| Crystal | Method | Remark | Result |
|---|---|---|---|
| 4H-SiC channel with a Sn₀.₆La₀.₄N₁.₂ dielectric | ML-r²SCAN with hybrid band edges | a learned potential made the glass; this method failed a lab check | electron barrier -1.20 eV |
| amorphous Zn55Al45 oxide | ML-r²SCAN+rVV10 | a learned potential made the glass | Young's modulus 108 GPa |